Estimated by a model fitted to DFT

Q: What does surrogate HSE06 give for Al substituting for C directly beside substitutional N on the C site in 4H-SiC?
A: The Fermi-level-dependent binding energy at the valence band's top is -0.33 eV.

Task: estimate the estimated HSE06 result for the Co_i-F_i pair in silicon.
Answer: defect-pair binding energy for Co_i(+1) + F_i(-1) → Co_i–F_i(0) 0.95 eV

Task: estimate the estimated HSE06 result for the nearest-neighbour configuration of one Hf atom in an interstitial position and the Lu_Hf substitutional defect in monoclinic HfO2 in P21/c.
Answer: Fermi-level-dependent binding energy at the host's own trapped hole's level 0.86 eV